Compound & Space group & System & Method & Remark & Result \\
\hline
amorphous B0.62Mg0.28Zr0.1O1.41 & - & - & ML-r2SCAN meta-GGA & a learned potential made the glass & zero-frequency dielectric constant 7.09 \\
PbS (100) [Fm-3m]/FeSi (110) [P213] stack & - & - & ML-r2SCAN+rVV10 & this method failed a lab check & interfacial work of separation 1.39 J/m2 \\
monoclinic Ti6Be2InSb2Pt4Au3 & P21/m & - & ML-r2SCAN meta-GGA & - & compression modulus 143 GPa \\
RuPAs & Pmn21 & - & ML-r2SCAN meta-GGA & - & optical dielectric constant 19.0 \\
Sc2AgGe3As2Rh & I-4 & - & ML-r2SCAN+rVV10, from the Fermi surface & - & ⟨ωp⟩ 3.16 eV \\
BaAgC & Pmc21 & C migration by the vacancy mechanism, path: the easiest & ML-r2SCAN on a learned potential's paths & - & diffusion energy barrier 1.65 eV \\
Na2HgO2 (110) [I4/mmm] grown on PbTiO3 (100) [P4mm] & - & - & ML-r2SCAN+rVV10 with HSE06 band edges & - & valence band lineup (film measured from the substrate) -0.94 eV \\
film of Ru (10-10) [P63/mmc] on CdS (100) [F-43m], coincidence cell 2 & - & - & ML-r2SCAN+rVV10 with HSE06 band edges & this method failed a lab check & ΦBn 0.71 eV \\
rhombohedral KBa3TaO6 (potassium barium tantalum oxide) & R-3c & - & ML-HSE06 hybrid DFT & - & E_f -2.76 eV/atom \\
monoclinic Ba3Mo2As4 (barium molybdenum arsenide) & Cm & (11-1) facet & ML-BEEF-vdW, on RPBE's structures & - & energy of adsorption Ead of hydrogen at the BEEF-vdW level -0.33 eV \\
In0.5625Al0.0625Ga0.375As/InAs0.4375P0.5625 heterojunction, coherently strained to (001)-oriented GaSb & - & - & ML-HSE06 + SOC & this method failed a lab check & conduction band lineup (second layer measured from the first layer) 0.15 eV \\
orthorhombic InTeO4 & Pnc2 & - & ML-r2SCAN meta-GGA & - & ε(0) 18.0 \\
Mg3Al2Se6 & R3 & - & ML-r2SCAN meta-GGA & - & G 16.9 GPa \\
2L-Ta3SeI7 & - & - & ML-r2SCAN+rVV10 & this method failed a lab check & work of adhesion 0.264 J/m2 \\
orthorhombic SrAlO(BO3) & Pccn & (010) facet & ML-r2SCAN meta-GGA & - & E_surf 0.61 J/m2 \\
orthorhombic In18AsSe31 & Fmmm & - & ML-r2SCAN+rVV10 & - & estimated bandgap energy 0.00 eV \\
Pt (001) on B-terminated TaB2 (0001) & - & - & ML-r2SCAN+rVV10 & this method failed a lab check & interfacial work of separation 4.32 J/m2 \\
6H-SiC (000-1)/ScGa2 interface & - & - & ML-r2SCAN with HSE06 band edges & this method failed a lab check & ΦBn 1.08 eV \\
amorphous Al0.44Y0.26Zr0.24Ba0.06O1.59 & - & - & ML-r2SCAN with HSE06's shift & a learned potential made the glass; this method failed a lab check & estimated E_Tauc 5.51 eV \\
orthorhombic Ca5Ga6O14 (calcium gallium oxide) & Cmc21 & aluminum atom occupying a gallium lattice site & ML-HSE06 hybrid DFT & further charges may be stable & (1-/0) CTL above the VBM 5.15 eV \\
CaB2O4 (101) [Pbcn]/Cu (111) [Fm-3m] stack & - & - & ML-r2SCAN+rVV10 & this method failed a lab check & interfacial work of separation 0.85 J/m2 \\
As2Ba3 & C2/m & (110) surface, from the bulk band edges & ML-r2SCAN+rVV10 & - & VBM depth below vacuum 2.85 eV \\
triclinic KCuSbF6 & P1 & - & ML-r2SCAN+rVV10 & - & electron effective mass 21.6 mₑ \\
CdS (000-1)/Nb2Se3 interface & - & - & ML-r2SCAN meta-GGA & - & areal energy density of the interface 0.45 J/m2 \\
amorphous As12S74Si14 & - & - & an ML model of a learned potential & - & volumetric mass density 2.07 g/cm3 \\
P63/mcm Ti5Si3(10-10) on P63mc CdS(10-10) & - & - & ML-r2SCAN+rVV10 & this method failed a lab check & interfacial work of separation 2.31 J/m2 \\
monoclinic OsIrGeAs3 & Pm & - & ML-r2SCAN+rVV10 & - & compression modulus 176 GPa \\
Mg15NiO16 & Cm & - & ML-r2SCAN+U & - & G 123 GPa \\
TiFe2Ga on AlGaSb2(110) & - & - & ML-r2SCAN meta-GGA & - & areal energy density of the interface 0.96 J/m2 \\
tetragonal Zr2CaSiSe2 & P-4m2 & - & ML-GGA-PBEsol & - & compression modulus 95 GPa \\
Al3Sc (111) on W-terminated WC (0001) & - & - & ML-r2SCAN+rVV10 & this method failed a lab check & interfacial work of separation 3.96 J/m2 \\
amorphous Fe49Zr28La23 oxynitride with 9% N & - & - & ML-r2SCAN+rVV10 & a learned potential made the glass & E 102 GPa \\